Estimated by a model fitted to DFT

BaCeO$_3$(001)/tetragonal HfO$_2$(100) | estimated r2SCAN+rVV10 | work of separation 2.36 J m⁻²
Pm-3m MgPd(110) on P63/m Nb3S4(10-10) | estimated r2SCAN+rVV10 | work of separation 1.5 J m⁻²
cubic Tl2PtCl6(111) on a fluorite ThO2(111) substrate | estimated r2SCAN+rVV10 | work of separation 0.69 J m⁻²
Zr(0001)/AlF$_3$(0001) | estimated r2SCAN+rVV10 (remark: this method failed a lab check: work of separation) | work of separation 1.63 J m⁻²
Co(0001) on Ni2B(112) (CuAl2 structure) | estimated r2SCAN+rVV10 (remark: this method has passed no lab check, and failed one on pairs that react) | work of separation 4.08 J m⁻²
fcc Co(111)/LiNbO$_3$(11$\bar{2}$0) | estimated r2SCAN+rVV10 (remark: this method failed a lab check: work of separation) | work of separation 1.61 J m⁻²
Ir(110)/Y$_4$C$_5$(010) | estimated r2SCAN+rVV10 | work of separation 5.13 J m⁻²
NiMnSb(111)/Y$_5$Si$_3$(0001) | estimated r2SCAN+rVV10 | work of separation 2.52 J m⁻²